Approximate values: calculated results with some random noise added.

Approximate HSE predicts the binding energy (positive if they attract) (Si_Ga(+1) + Te_P(+1) → Si_Ga–Te_P(+2)) for the Te-Si pair (Te_P–Si_Ga) in zinc blende gallium phosphide (F-43m) to be -0.72 eV.
The approximate HSE value of the binding energy (positive if they attract) (Fermi level at mid-gap) for the Si-Li pair (Si_Ga–Li_Zn) in IGZO (P2/m, chemically ordered alloy) is about 0.24 eV.
The short answer is that the approximate r²SCAN binding energy (positive if they attract) (Lu_Hf(-1) + Ti_Hf(-1) → Lu_Hf–Ti_Hf(-2)) for Lu on Hf's site next to Ti on Hf's site in monoclinic HfO2 (P21/c) is about -0.11 eV.
Within the approximate r²SCAN approximation, the binding energy (positive if they attract) (La_Hf(-1) + Sr_Hf(-2) → La_Hf–Sr_Hf(-3)) for La on Hf's site next to Sr on Hf's site in HfZrO4 (Pc, an ordered alloy) takes the value -0.25 eV.
Turning to the Sc-Cl pair (Sc_Si–Cl_C) in 4H-silicon carbide, the approximate HSE binding energy (positive if they attract) (Cl_C(0) + Sc_Si(-1) → Cl_C–Sc_Si(-1)) amounts to about 0.60 eV.
With exchange and correlation described by approximate HSE, the binding energy (positive if they attract) (Fermi level at the conduction band's bottom) for the Bi-Al pair (Bi_Si–Al_Si) in silicon-I is about 0.46 eV.
If you need the binding energy (positive if they attract) (Sc_Hf(-1) + v_O(+1) → Sc_Hf–v_O(0)) for the vacancy-Sc pair (V_O–Sc_Hf) in HZO (Pc, chemically ordered alloy), approximate HSE gives 0.19 eV.
The approximate r²SCAN data give the binding energy (positive if they attract) (Al_Sn(-1) + Al_Sn(-1) → Al_Sn–Al_Sn(-2)) for Al on Sn's site next to Al on Sn's site in rutile SnO2 (P42/mnm) as about -0.30 eV.
Approximate HSE puts the binding energy (positive if they attract) (Sr_Hf(-1) + Cu_i(+2) → Sr_Hf–Cu_i(+1)) for the Cu-Sr pair (Cu_i–Sr_Hf) in monoclinic hafnium oxide (P2_1/c) at about 1.00 eV.
The approximate HSE functional places the binding energy (positive if they attract) (Be_Al(-1) + Te_As(+1) → Be_Al–Te_As(0)) for the Te-Be pair (Te_As–Be_Al) in zinc blende aluminum arsenide at about 0.3 eV.
We consider the H-vacancy pair (H_i–V_Al) in rhombohedral lanthanum aluminate (R-3c) (remark: the host may rearrange around v_Al–H_i(+2); the host may rearrange around v_Al(+1)), for which the approximate HSE binding energy (positive if they attract) (v_Al(+1) + H_i(+1) → v_Al–H_i(+2)) is about 0.95 eV.
If you need the binding energy (positive if they attract) (Zr_Si(0) + K_i(-1) → Zr_Si–K_i(-1)) for the K-Zr pair (K_i–Zr_Si) in quartz (silica) (P3_221) (remark: the host may rearrange around Zr_Si–K_i(-1); Zr_Si–K_i(-1) may not be converged; the host may rearrange around K_i(-1)), approximate HSE gives 0.0 eV.
For the binding energy (positive if they attract) (v_Hf(-4) + H_i(-1) → v_Hf–H_i(-5)) for the H-vacancy pair (H_i–V_Hf) in polar orthorhombic hafnium oxide (Pca2_1) (remark: v_Hf–H_i(-5) may not be converged; v_Hf(-4) may not be converged; v_Hf can rearrange into a lower defect), the approximate PBE0 value is about 0.23 eV.
In this work, the binding energy (positive if they attract) (Si_Zr(0) + Ti_Zr(-1) → Si_Zr–Ti_Zr(-1)) for the Ti-Si pair (Ti_Zr–Si_Zr) in monoclinic zirconia (P2_1/c) at the approximate r²SCAN level is about 0.31 eV.
For the F-Si pair (F_i–Si_Ga) in IGZO (P2/m, chemically ordered alloy) (remark: Si_Ga–F_i(+2) can rearrange into a lower defect; Si_Ga–F_i can rearrange into a lower defect; the host may rearrange around Si_Ga–F_i(+2); F_i(+1) can rearrange into a lower defect; F_i can rearrange into a lower defect), the binding energy (positive if they attract) (Si_Ga(+1) + F_i(+1) → Si_Ga–F_i(+2)) at the approximate HSE level of theory is about 0.0 eV.
For the Ca-Ca pair (Ca_Al–Ca_Al) in α-alumina (R-3c), the binding energy (positive if they attract) (Fermi level at the conduction band's bottom) at the approximate HSE level of theory is -0.43 eV.
Within approximate r²SCAN, the binding energy (positive if they attract) (Mg_Ga(-1) + v_Ga(0) → Mg_Ga–v_Ga(-1)) for the vacancy-Mg pair (V_Ga–Mg_Ga) in beta-gallium oxide (remark: Mg_Ga–v_Ga(-1) has rearranged away from the named sites; Mg_Ga–v_Ga can rearrange into a lower defect; v_Ga can rearrange into a lower defect) comes to about -0.54 eV.
